Surrogate-model predictions

Pb(001) on a Sr-terminated orthorhombic perovskite-type SrHfO3(010) substrate was studied in ML-predicted r2SCAN+rVV10 (remark: this method failed a lab check: a work of adhesion's change between two substrates), where its interfacial cleavage energy equals 0.6 J m-2.
Within ML-predicted r2SCAN+rVV10, Pd(111) (Fm-3m)/Ti3O(0001) (P-31c) is found to have a work of separation (WoS) of 5.71 J m-2.
Within ML-predicted r2SCAN+rVV10, Ba(110) on an O-terminated delafossite-type PdCoO2(0001) substrate (remark: this method has passed no lab check, and failed one on pairs that react) is found to have an interfacial cleavage energy of 4.37 J m-2.
MoP(10-11) (P-6m2)/GaSe(0001) (P-6m2) was studied in ML-predicted r2SCAN+rVV10 (remark: this method failed a lab check: work of separation), where its work of separation (WoS) equals 0.73 J m-2.
Within ML-predicted r2SCAN+rVV10, NbPd3(112) (I4/mmm)/YZn(110) (Pm-3m) is found to have a work of separation (WoS) of 3.4 J m-2.
Within ML-predicted r2SCAN+rVV10, R-3 Mo3Te4(01-12) on Pca21 ZrO2(110) (remark: this method failed a lab check: work of separation) is found to have a work of separation (WoS) of 0.7 J m-2.
NaH(100) (Fm-3m)/Cs2PtC2(11-20) (P-3m1) was studied in ML-predicted r2SCAN+rVV10, where its work of separation (WoS) equals 0.38 J m-2.
LaMg(110) (Pm-3m)/InS(100) (Pnnm) was studied in ML-predicted r2SCAN+rVV10 (remark: this method failed a lab check: work of separation), where its work of separation (WoS) equals 2.39 J m-2.
Within ML-predicted r2SCAN+rVV10, NbGa3(001) (I4/mmm)/Fe3Si(110) (Fm-3m) is found to have a work of separation (WoS) of 3.48 J m-2.
Within ML-predicted r2SCAN+rVV10, Hf2S(10-12) (P63/mmc)/Si(111) (Fd-3m) (remark: this method failed a lab check: work of separation) is found to have a work of separation (WoS) of 3.42 J m-2.
TaP(001) (I41md)/Cd(10-11) (P63/mmc) was studied in ML-predicted r2SCAN+rVV10, where its work of separation (WoS) equals 2.84 J m-2.
Within ML-predicted r2SCAN+rVV10, TiN(001) on a wurtzite-type GaN(10−10) substrate (remark: this method failed its lab check) is found to have an interfacial cleavage energy of 1.23 J m-2.
NiSb(0001) (P63/mmc)/TbHg(111) (Pm-3m) was studied in ML-predicted r2SCAN+rVV10, where its work of separation (WoS) equals 2.96 J m-2.
Within ML-predicted r2SCAN+rVV10, Cr3C(010) (Pnma)/ScAl3(111) (Pm-3m) is found to have a work of separation (WoS) of 4.44 J m-2.
Within ML-predicted r2SCAN+rVV10, Immm V3B4(112) on Im-3m Na(100) is found to have a work of separation (WoS) of 1.17 J m-2.
Fe3Si(100) (Fm-3m)/ScPt3(111) (Pm-3m) was studied in ML-predicted r2SCAN+rVV10, where its work of separation (WoS) equals 3.91 J m-2.
Pt3Ge2(100) (Pnma)/Mo3Ge(110) (Pm-3n) was studied in ML-predicted r2SCAN+rVV10, where its work of separation (WoS) equals 4.15 J m-2.
La(111) on a rock salt-type TaC(001) substrate was studied in ML-predicted r2SCAN+rVV10 (remark: this method has passed no lab check, and failed one on pairs that react), where its interfacial cleavage energy equals 2.52 J m-2.
Within ML-predicted r2SCAN+rVV10, Fd-3m LaMg2(100) on I-42d ZnSnSb2(100) (remark: this method failed a lab check: work of separation) is found to have a work of separation (WoS) of 2.17 J m-2.
NbN(10-10) (P-6m2)/TiIr3(110) (Pm-3m) was studied in ML-predicted r2SCAN+rVV10, where its work of separation (WoS) equals 3.06 J m-2.
In(001) (I4/mmm)/Hf2Te(001) (C2/m) was studied in ML-predicted r2SCAN+rVV10, where its work of separation (WoS) equals 1.05 J m-2.
Within ML-predicted r2SCAN+rVV10, Y5Ge3(10-10) (P63/mcm)/KCl(100) (Fm-3m) (remark: this method failed a lab check: work of separation) is found to have a work of separation (WoS) of 0.57 J m-2.
Mn5Ge3(10-10) (P63/mcm)/ZrB2(10-11) (P6/mmm) was studied in ML-predicted r2SCAN+rVV10, where its work of separation (WoS) equals 2.79 J m-2.
Within ML-predicted r2SCAN+rVV10, Ta2Ni(211) (I4/mcm)/LaScO3(111) (Pnma) (remark: this method failed a lab check: work of separation) is found to have a work of separation (WoS) of 2.38 J m-2.